La$_6$NGa$_4$ in No. 63 was studied in ML-r2SCAN+rVV10, where its intraband plasma frequency equals 1.76 eV. Within ML-DFT-r2SCAN, Y2Pt3Ga4Ge in P-4m2 is found to have an intraband plasma frequency of 4.77 eV. Within ML-DFT-r2SCAN, Pt$_2$Rh$_6$Ta in No. 12 is found to have an intraband plasma frequency of 4.34 eV. Sc$_4$Si$_2$C in No. 12 was studied in ML-DFT-r2SCAN, where its intraband plasma frequency equals 2.40 eV. Within ML-DFT-r2SCAN, RhLa$_2$Ge in No. 11 is found to have an intraband plasma frequency of 2.68 eV. La3ZrTa3Zn8 in Pm was studied in ML-DFT-r2SCAN, where its intraband plasma frequency equals 2.48 eV. Pd$_5$Te$_6$ in No. 12 was studied in ML-DFT-r2SCAN, where its r2SCAN plasma frequency equals 4.01 eV. Mo$_5$LaSe$_6$ in No. 12 was studied in ML-DFT-r2SCAN, where its intraband plasma frequency equals 1.23 eV.